Estimates, from a fitted model

For each compound: ML-estimated highest optical mode frequency [cm-1]; ML-estimated rigidity modulus [GPa]; ML-estimated melting point [kelvin]; ML-estimated thermal conductivity [W m⁻¹ K⁻¹]
CaIr0.37Rh0.63O3: 676 65 1675 3.2
La2Mg0.2Co0.8SnO6: 686 69 2040 2.7
CsHg2Cl5: 361 7.2 573 0.37
Ni2VHO5: 1767 51 1396 4.4
hexagonal BaZrSn3Te9 (P-6c2): 213 13.2 1106 0.44
Ca0.93Eu0.07B6: 1313 88 2534 23
AgLiN2: 1353 22.0 732 10
tetragonal NaLaTe2O8 (I41/a): 773 36.9 1447 2.5
CeAu0.9N0.1Sb2: 210 32.3 1366 3.3
CoAsRuS5: 440 35.9 1105 3.4
MgGaO2: 640 72 1929 15
Mg3Te2: 277 17.2 1323 3.8
Sr2MgMoS6: 454 24.9 1342 1.2
Pb3FeNdO6: 620 34.7 1378 1.4
Ag2CdSnS4: 347 15.1 1163 1.0
EuSe0.8O0.2: 208 32.3 1977 1.8
Ni3Dy4O10: 603 69 1806 2.9
CuPrGe: 227 44.5 1511 9
cubic LiBr0.31Cl0.69 (Fm-3m): 227 19.6 832 1.8
Sr11Mn4O24: 733 43.9 1595 1.8
MnEu2Si3: 388 48.0 1450 2.7
Tm0.8Ga0.2C0.06NO0.026: 880 87 2105 2.9
RhS1.3O0.7: 575 53 1366 8
K2LiSc0.97Cr0.03F6: 533 29.7 1177 2.4